Crystal; Space group; Case; Functional; Remark; Result
tetragonal Hf3TiO8; I-42m; Nb substituting for Hf, in the growth limit that most favours this defect; ML-r2SCAN with HSE06 band edges; further charges may be stable; midgap formation energy -0.11 eV
tetragonal YAgTe2; P-421m; Ni interstitial, in the growth limit that most favours this defect; ML-r2SCAN+rVV10 with HSE06 band edges; further charges may be stable; midgap formation energy 1.33 eV
tetragonal InAsS4; I-4; Cu interstitial; an ML model of the study of a defect (r2SCAN+rVV10, against HSE06's band edges); further charges may be stable; energy of formation of the defect with the Fermi energy at the gap centre, in the growth limit that favours it 0.77 eV
tetragonal MgCdSe2; P-4m2; F substituting for Se; an ML model of the study of a defect (r2SCAN+rVV10, against HSE06's band edges, with one trapped carrier's self-interaction removed); further charges may be stable; energy of formation of the defect with the Fermi energy at the gap centre, in the growth limit that favours it 1.22 eV
monoclinic CaGeSiO5; C2/c; Al substituting for Ge, in the growth limit that most favours this defect; ML-r2SCAN with HSE06 band edges; further charges may be stable; midgap formation energy 0.09 eV
rhombohedral ZnGa4P4S; R3m; Ge substituting for P, in the growth limit that most favours this defect; ML-r2SCAN with HSE06 band edges; further charges may be stable; midgap formation energy 0.19 eV
triclinic Ge5As5P24; P-1; antisite P on the Ge sublattice, in the growth limit that most favours this defect; ML-r2SCAN+rVV10 with HSE06 band edges; further charges may be stable; midgap formation energy 0.47 eV
MoS2; P63/mmc; N on S's site, in the growth that favours it most; ML-r2SCAN+rVV10 with HSE06 band edges; further charges may be stable; midgap formation energy 1.12 eV
monoclinic UO2(SO4); C2/c; F substituting for O, in the growth limit that most favours this defect; ML-r2SCAN with HSE06 band edges; further charges may be stable; midgap formation energy 0.18 eV
orthorhombic PbZrO3; -; Pd interstitial; an ML model of the study of a defect (r2SCAN, against HSE06's band edges); further charges may be stable; energy of formation of the defect with the Fermi energy at the gap centre, in the growth limit that favours it 2.67 eV
triclinic Ga3S4; P1; Si substituting for Ga; an ML model of the study of a defect (r2SCAN, against HSE06's band edges); further charges may be stable; energy of formation of the defect with the Fermi energy at the gap centre, in the growth limit that favours it 0.75 eV
monoclinic Be2Si2AsP3; C2; Ta substituting for Si, in the growth limit that most favours this defect; ML-r2SCAN with HSE06 band edges; further charges may be stable; midgap formation energy 2.72 eV
tetragonal Ba2InSbTe5; I-4m2; Na substituting for Ba, in the growth limit that most favours this defect; ML-r2SCAN+rVV10 with HSE06 band edges; further charges may be stable; midgap formation energy 0.26 eV
CaZn3O4; Cm; Cl on O's site, in the growth that favours it most; ML-r2SCAN with HSE06 band edges; further charges may be stable; midgap formation energy -0.79 eV
monoclinic Cu2TeSe3; Cc; I interstitial, in the growth limit that most favours this defect; ML-r2SCAN+rVV10 with HSE06 band edges; further charges may be stable; midgap formation energy 2.49 eV
Ag2ZnIn2S5; Cm; Cl on S's site, in the growth that favours it most; ML-r2SCAN with HSE06 band edges; further charges may be stable; midgap formation energy 0.49 eV
monoclinic K2LiAsO4; P21; H interstitial; an ML model of the study of a defect (r2SCAN, against HSE06's band edges); further charges may be stable; energy of formation of the defect with the Fermi energy at the gap centre, in the growth limit that favours it 0.95 eV
monoclinic Sb2S3; P21/c; N substituting for Sb; an ML model of the study of a defect (r2SCAN+rVV10, against HSE06's band edges); further charges may be stable; energy of formation of the defect with the Fermi energy at the gap centre, in the growth limit that favours it 2.51 eV
trigonal Zn6Ga11Al3Ge6N26; P3; C substituting for N; an ML model of the study of a defect (r2SCAN, against HSE06's band edges); further charges may be stable; energy of formation of the defect with the Fermi energy at the gap centre, in the growth limit that favours it 2.13 eV
SrScAgSb2Se3S4; R3; interstitial Pd, in the growth that favours it most; ML-r2SCAN+rVV10 with HSE06 band edges; further charges may be stable; midgap formation energy 0.92 eV
tetragonal CdP2; P43212; Li substituting for Cd; an ML model of the study of a defect (r2SCAN, against HSE06's band edges); further charges may be stable; energy of formation of the defect with the Fermi energy at the gap centre, in the growth limit that favours it 0.31 eV
rhombohedral CdGa4As4S; R3m; C substituting for As, in the growth limit that most favours this defect; ML-r2SCAN with HSE06 band edges; further charges may be stable; midgap formation energy 1.45 eV
Ca2CdSeS2; Cmcm; Ca on Se's site, in the growth that favours it most; ML-r2SCAN+rVV10 with HSE06 band edges; further charges may be stable; midgap formation energy 3.24 eV
cubic AlP; F-43m; Si substituting for Al, in the growth limit that most favours this defect; ML-r2SCAN with HSE06 band edges; further charges may be stable; midgap formation energy -0.11 eV